ML-r²SCAN+rVV10 gives the cubic V₃Sb(100)/tetragonal Rb₂HgO₂(001) interface (remark: this method failed a lab check) a work of separation of 1.9 J/m².

ML-r²SCAN, quasi-harmonic to first order predicts that Ba2YNi3O7 (Pmmm) has a mean linear thermal expansion at 300 K by r2SCAN of 12 10⁻⁶/K.

ML-r²SCAN predicts that amorphous In53Zn43Na4 oxide (remark: a learned potential made the glass) has a static dielectric constant of 14.

ML-r²SCAN+rVV10 gives amorphous La₀.₄₄Hf₀.₃₆Al₀.₂Ox (remark: a learned potential made the glass) a density of 6.9 g/cm³.